Machine-learning estimates, not calculations

Formula; Case; Theory; Binding energy (positive if they attract) (Nb_Hf(0) + Cu_i(+1) → Nb_Hf–Cu_i(+1)) [eV]
m-HfO2; Nb atom occupying a Hf site paired with a Cu atom at an interstitial site; surrogate HSE06; 0.32